## YUO4 [#166]
ML-r2SCAN+U results
average electron effective mass: 4 m_e

## SrCd(OH)2Cl2 [#156]
ML-r2SCAN+rVV10 results
average electron effective mass: 0.4 m_e

## NaHfTlBr3Cl3 [#85]
ML-r2SCAN+rVV10 results
average electron effective mass: 2.2 m_e

## Ac4YTa3O12 [#71]
ML-r2SCAN+U results
average electron effective mass: 1.3 m_e

## NaAg4F7 [P1]
ML-r²SCAN results
average electron effective mass: 8 m_e

## Ga3GdS6 [#11]
ML-r2SCAN+rVV10 results
average electron effective mass: 0.6 m_e

## Ca5Sb3At [#140]
ML-r2SCAN+rVV10 results
average electron effective mass: 0.7 m_e

## Cs2KYCl6 [#225]
ML-r2SCAN+rVV10 results
average electron effective mass: 1.6 m_e